All results below come from a machine-learned surrogate that estimates what the named method would give; none is a calculation or measurement. Some random noise has been added.

Q: What is the ML-r2SCAN segregation energy (negative when the best interface site is more stable than a site inside the semiconductor) for sulfur on a host lattice site at the plane of contact between tantalum (bcc) and silicon(110) (remark: an idealized interface)? A: -1.8 eV.
According to ML-HSE06, the complex binding energy (positive if bound) for neutral defects for a complex of a missing zinc atom and chlorine at an interstitial site (v_Zn–Clᵢ) in cubic zinc sulfide equals 3.8 eV.
Modelling antimony(0001) on PdCoO2(01-12) (delafossite structure) with carbon at 13.3 atoms per nm² trapped beneath the film (remark: this method has passed no lab check, and failed one on pairs that react) with ML-r2SCAN+rVV10, one finds that the work of separation (relaxed separated slabs minus the joined interface, per unit area, with the impurity on its preferred side) is 0.2 J m⁻².
For a system consisting of interstitial O paired with N replacing Ge in zinc-blende Si₀.₅Ge₀.₅ (alloy with ordered site occupancy), the ML-HSE06 binding energy (positive if they attract) (between neutral defects) is 2.1 eV.
As for Sb on O's site next to interstitial Zn in wurtzite BeO (P63mc), the Eb for neutral defects (> 0 is attractive) with ML-HSE06 comes out at about 3.4 eV.
The ML-r2SCAN segregation energy (final minus initial energy as the dopant leaves the semiconductor interior for the best interface site) for the zinc-on-Si substitution at the boundary between silicon(001) and a film of niobium carbide (remark: an idealized interface) is -1.6 eV.
Next is substitutional carbon on the Si site at an interface site in the strontium (fcc)/silicon(110) stack (remark: an idealized interface), where ML-r2SCAN puts the segregation energy per dopant atom at about -1.4 eV.
Entry for interstitial Na next to interstitial Pt in diamond-cubic Ge (Fd-3m): ML-HSE06 association energy for neutral pair from neutral constituents (energy released on pairing) = 1.4 eV.
For a pair made of substitutional Li and substitutional Ag in diamond cubic Si (Fd-3m), the complex binding energy (positive = bound) for neutral pair from neutral constituents expected from ML-HSE06 is 1.72 eV.
The ML-r2SCAN+rVV10 result for the work of adhesion (energy per area to part the interface into relaxed surfaces, leaving the impurity where the energy is lower) of a film of potassium(110) on Hf-terminated hafnium diboride (0001) (aluminium diboride structure) with 6.3e14 chlorine atoms per square centimetre at the interface (remark: this method has passed no lab check, and failed one on pairs that react) is 0.8 J m⁻².
For the binding energy (positive if they attract) (between neutral defects) for the indium–yttrium complex (In(Ga)–Y(Ga)) in wurtzite gallium nitride, the ML-HSE06 value is 0.44 eV.
The ML-r2SCAN data give the interfacial segregation energy (energy at the preferred interface site, taking the semiconductor interior as zero) for an extra nickel atom between lattice sites at the buried interface of Be5Au-covered silicon(001) (remark: an idealized interface) as -1.4 eV.
The binding energy of the complex (positive = bound) for neutral defects for interstitial nitrogen neighboring substitutional iron in α-Ge, according to ML-HSE06, is 1.8 eV.
ML-HSE06 predicts the E_bind (isolated defects minus complex) for neutral defects for Co on Si's site next to interstitial S in diamond cubic Si (Fd-3m) to be 1.4 eV.
The ML-r2SCAN+rVV10 prediction for the impurity-modified work of separation of CuAu(101) in contact with tantalum nitride (110) (rock salt structure) across an interface containing an amount of hydrogen equivalent to 0.58 ML (remark: this method has passed no lab check, and failed one on pairs that react) is 1.11 J m⁻².
The ML-HSE06 data give the incremental binding energy (separate cluster and interstitial minus the combined complex, all neutral) for the defect in diamond-cubic Ge (Fd-3m) made by adding a single hydrogen interstitial to a vacancy whose nearest neighbours include three Se as about 2.1 eV.
What does ML-HSE06 give for the interstitial-to-cluster binding energy of a complex of one vacancy and three N on adjoining lattice sites in diamond-cubic Ge after capturing an interstitial vanadium atom (remark: all defects neutral)? 3.8 eV.
For an interface between calcium monosilicide and silicon(110) containing one chlorine atom in an interstitial position (remark: an idealized interface), the segregation energy (final minus initial energy as the dopant leaves the semiconductor interior for the best interface site) expected from ML-r2SCAN is about -2.1 eV.
